crystal, method, remark, n-type barrier height [eV]
SiGe (110)/ScCo interface, ML-r2SCAN with HSE06 band edges, this method failed a lab check, 0.46
GaN (000-1)/Sc3CoC4 interface, ML-r2SCAN with HSE06 band edges, this method failed a lab check, 0.46
SiGe (001)/RuAl interface, ML-r2SCAN with HSE06 band edges, this method failed a lab check, 0.77
β-Ga2O3 (001)/RhPb2 interface, ML-r2SCAN with HSE06 band edges, this method failed a lab check, 0.81
diamond (001)/ErGa2 interface, ML-r2SCAN with HSE06 band edges, this method failed a lab check; 4f levels left out, 4.17
AlSb (110)/HfAl3 interface, ML-r2SCAN with HSE06 band edges, this method failed a lab check, 0.87
InGaAs2 (001)/YCu2 interface, ML-r2SCAN with HSE06 band edges, this method failed a lab check, -0.36
GaN (10-10)/Ca interface, ML-r2SCAN with HSE06 band edges, this method failed a lab check, 1.10
Yb3Ge5 on 6H-SiC(0001), ML-r2SCAN with HSE06 band edges, this method failed a lab check, 0.97
Si (111)/LaZn5 interface, ML-r2SCAN with HSE06 band edges, this method failed a lab check, 0.41
GaN (0001)/YPd3 interface, ML-r2SCAN with HSE06 band edges, this method failed a lab check, 1.30
AlN (0001)/CrSi interface, ML-r2SCAN with HSE06 band edges, this method failed a lab check, 2.52
ZnO (10-10)/ScSi interface, ML-r2SCAN with HSE06 band edges, this method failed a lab check, -0.28
GaN (10-10)/GdB2 interface, ML-r2SCAN with HSE06 band edges, this method failed a lab check; 4f levels left out, 0.77
β-Ga2O3 (100)/V interface, ML-r2SCAN with HSE06 band edges, this method failed a lab check, 0.10
TiAl3 on GaN(10-10), ML-r2SCAN with HSE06 band edges, this method failed a lab check, 0.61